Surrogate-model predictions

GeO2 (space group P3121), C migration by the interstitial mechanism, α-quartz, charge 0 by surrogate DFT (r2SCAN) → migration barrier 2.34 eV